Surrogate-model predictions

| Formula | Space group | Case | Method | Remark | Result |
|---|---|---|---|---|---|
| rhombohedral lanthanum aluminate | - | interstitial Ge (Geᵢ) diffusion, +2 charge state | ML-predicted DFT (r2SCAN) | - | migration barrier 1.39 eV |
| sinoite (disilicon dinitride oxide) | - | (F_O–Sn_Si) defect complex | surrogate hybrid DFT (HSE06) | - | E_bind (Fermi level in the middle of the gap, positive = bound) 0.95 eV |
| monoclinic gallium oxide | - | (Fe_Ga–P_O) defect complex | ML-estimated hybrid DFT (HSE06) | - | E_bind (Fe_Ga⁰ + P_O¹⁺ -> (Fe_Ga-P_O)¹⁺, positive = bound) 0.25 eV |
| 4H-silicon carbide | P6₃mc, hexagonal | (B_C–Feᵢ) defect complex | estimated hybrid DFT (HSE06) | shallow levels aren't counted | donor level (0/1+) above E_v 1.23 eV |
| c-indium oxide | - | (Mg_In–Oᵢ) defect complex | estimated hybrid DFT (HSE06) | shallow levels aren't counted | donor level (0/1+) above E_v 1.21 eV |
| rutile GeO2 | P42/mnm | Y on Ge's site next to interstitial Fe | ML-hybrid DFT (HSE06) | - | E_bind (Y_Ge¹⁻ + Feᵢ³⁺ -> (Y_Ge-Feᵢ)²⁺, positive = bound) 1.67 eV |
| zinc-blende ZnSe | F-43m | Li on Zn's site next to Mo on Zn's site | ML-hybrid DFT (HSE06) | shallow levels aren't counted | donor ionization energy (0/1+) 1.44 eV |
| diamond-cubic Ge | Fd-3m | O on Ge's site next to interstitial Cr | ML-hybrid DFT (HSE06) | - | E_bind (O_Ge¹⁺ + Crᵢ¹⁺ -> (O_Ge-Crᵢ)²⁺, positive = bound) 1.28 eV |
| ceria (CeO₂) | - | (C_O–Na_Ce) defect complex | estimated hybrid DFT (HSE06) | - | E_bind (C_O⁴⁺ + Na_Ce³⁻ -> (C_O-Na_Ce)¹⁺, positive = bound) 2.96 eV |
| corundum (alumina) | - | (Be_Al–Be_Al) defect complex | ML-hybrid DFT (HSE06) | shallow levels aren't counted | donor level (0/1+) above E_v 1 eV |
| zircon-type hafnium silicate | - | interstitial Ge (Geᵢ) diffusion, +2 charge state | ML-predicted DFT (r2SCAN) | - | migration barrier 0.71 eV |
| polar orthorhombic hafnium oxide | Pca2₁, orthorhombic | (F_O–Li_Hf) defect complex | ML-hybrid DFT (HSE06) | - | E_bind (neutral pair from neutral constituents, positive = bound) 5.4 eV |
| diamond cubic silicon | Fd3̄m, cubic | (Te_Si–Coᵢ) defect complex | ML-estimated hybrid DFT (HSE06) | shallow levels aren't counted | triple donor level (2+/3+) above E_v 0.13 eV |
| zircon-type ZrSiO₄ | - | interstitial In (Inᵢ) diffusion, +3 charge state | ML-predicted hybrid DFT (HSE06) | - | migration barrier 0.41 eV |
| alpha-tin monoxide | P4/nmm, tetragonal | (Mg_Sn–Sr_Sn) defect complex | ML-predicted hybrid DFT (HSE06) | - | E_bind (Mg_Sn⁰ + Sr_Sn⁰ -> (Mg_Sn-Sr_Sn)⁰, positive = bound) 0.14 eV |
| low quartz (silica) | - | (Cu_Si–Naᵢ) defect complex | surrogate hybrid DFT (HSE06) | - | E_bind (Cu_Si¹⁻ + Naᵢ¹⁺ -> (Cu_Si-Naᵢ)⁰, positive = bound) 1.86 eV |